Estimates for ideal, clean interfaces

Task: estimate the surrogate r2SCAN+rVV10 result for P4/mmm CoPt(101) on P4/mmm MnAl(001).
Answer: work of separation 4.32 J/m²

Task: estimate the surrogate r2SCAN+rVV10 result for CuTe(001) (Pmmn)/NbC(100) (Fm-3m).
Answer: work of separation 0.79 J/m²

Q: What does surrogate r2SCAN+rVV10 give for PbS(110) (Fm-3m)/CsCl(110) (Pm-3m)?
A: The work of separation is 0.47 J/m².

Q: What does surrogate r2SCAN+rVV10 give for Fm-3m PtSn2(111) on I41/amd MoB(001)?
A: The work of separation is 1.67 J/m².

Q: What does surrogate r2SCAN+rVV10 give for R-3m RbTmO2(0001) on P-1 CaGe2O5(10-1)?
A: The work of separation is 0.46 J/m².

Task: estimate the surrogate r2SCAN+rVV10 result for Pt(100) (Fm-3m)/Pd(100) (Fm-3m).
Answer: work of separation 4.59 J/m²

Task: estimate the surrogate r2SCAN+rVV10 result for Sb(0001) (R-3m)/CaWO4(001) (I41/a) (remark: this method failed a lab check: work of separation).
Answer: work of separation 0.31 J/m²

Q: What does surrogate r2SCAN+rVV10 give for Mg2SiO4(100) (Pnma)/SrMg2Sb2(10-11) (P-3m1)?
A: The work of separation is 0.89 J/m².

Task: estimate the surrogate r2SCAN+rVV10 result for FeAs2(010) (Pnnm)/KAlF4(102) (P4/mbm).
Answer: work of separation 0.3 J/m²

Q: What does surrogate r2SCAN+rVV10 give for Ni3C(11-23) (R-3c)/Sn(110) (I41/amd)?
A: The work of separation is 2.74 J/m².

Q: What does surrogate r2SCAN+rVV10 give for the Ca(111)/TiAl-terminated Ti3AlC(001) (antiperovskite structure) interface (remark: this method has passed no lab check, and failed one on pairs that react)?
A: The work of separation is 1.54 J/m².

Q: What does surrogate r2SCAN+rVV10 give for P6/mmm BaAg5(0001) on Fm-3m Rb2Te(111) (remark: this method failed a lab check: work of separation)?
A: The work of separation is 0.54 J/m².

Q: What does surrogate r2SCAN+rVV10 give for NiGe(101) (Pnma)/Ac(111) (Fm-3m)?
A: The work of separation is 2.78 J/m².

Task: estimate the surrogate r2SCAN+rVV10 result for Ti2O3(0001) (R-3c)/ZrCoBi(110) (F-43m) (remark: this method failed a lab check: work of separation).
Answer: work of separation 2.25 J/m²

Q: What does surrogate r2SCAN+rVV10 give for Ga2O3(01-12) (R-3c)/BeS(110) (F-43m)?
A: The work of separation is 1.6 J/m².

Q: What does surrogate r2SCAN+rVV10 give for the Ce(001)/AlPO4(10−12) (berlinite structure) interface (remark: this method failed a lab check: a work of adhesion's change between two substrates)?
A: The work of separation is 1.61 J/m².

Q: What does surrogate r2SCAN+rVV10 give for the Ir(111)/NiSi2(110) (fluorite structure) interface (remark: this method has passed no lab check, and failed one on pairs that react)?
A: The work of separation is 4.28 J/m².

Task: estimate the surrogate r2SCAN+rVV10 result for P-3m1 SiTe2(0001) on Im-3m W(100).
Answer: work of separation 3.38 J/m²

Task: estimate the surrogate r2SCAN+rVV10 result for TaMoN(001) (P4/nmm)/NbN(10-11) (P-6m2).
Answer: work of separation 2.56 J/m²

Task: estimate the surrogate r2SCAN+rVV10 result for TaN(10-11) (P-6m2)/GeSb2Te4(0001) (R-3m) (remark: this method failed a lab check: work of separation).
Answer: work of separation 2.09 J/m²

Q: What does surrogate r2SCAN+rVV10 give for the Ir(111)/NiGe(011) (MnP structure) interface (remark: this method has passed no lab check, and failed one on pairs that react)?
A: The work of separation is 3.11 J/m².

Task: estimate the surrogate r2SCAN+rVV10 result for TaAs(103) (I41md)/Ti(10-11) (P63/mmc).
Answer: work of separation 3.98 J/m²

Q: What does surrogate r2SCAN+rVV10 give for I4/mmm NbPd3(112) on Fm-3m Pd(100)?
A: The work of separation is 4.21 J/m².

Task: estimate the surrogate r2SCAN+rVV10 result for CoSi2(111) (Fm-3m)/Y2C(0001) (R-3m).
Answer: work of separation 3.81 J/m²

Q: What does surrogate r2SCAN+rVV10 give for BaTiF6(01-12) (R-3m)/ZnTe(110) (F-43m)?
A: The work of separation is 0.21 J/m².

Q: What does surrogate r2SCAN+rVV10 give for P63mc InN(0001)A on Fm-3m PbS(111)?
A: The work of separation is 0.62 J/m².

Task: estimate the surrogate r2SCAN+rVV10 result for Ti2AlN(0001) (P63/mmc)/Ga4GeO8(001) (C2/m) (remark: this method failed a lab check: work of separation).
Answer: work of separation 4.2 J/m²

Q: What does surrogate r2SCAN+rVV10 give for LuPd(110) (Pm-3m)/SrPd2(111) (Fd-3m)?
A: The work of separation is 2.25 J/m².

Q: What does surrogate r2SCAN+rVV10 give for Pbcn FeAl3Si2(001) on Fm-3m LiF(100) (remark: this method failed a lab check: work of separation)?
A: The work of separation is 0.58 J/m².

Q: What does surrogate r2SCAN+rVV10 give for Pm-3m PrB6(111) on Fm-3m Ba2MgWO6(111) (remark: this method failed a lab check: work of separation)?
A: The work of separation is 1.17 J/m².

Task: estimate the surrogate r2SCAN+rVV10 result for PtAl(100) (P213)/CoPt(100) (P4/mmm).
Answer: work of separation 3.1 J/m²

Q: What does surrogate r2SCAN+rVV10 give for YSb(100) (Fm-3m)/Ca4P2O(001) (I4/mmm) (remark: this method failed a lab check: work of separation)?
A: The work of separation is 1.27 J/m².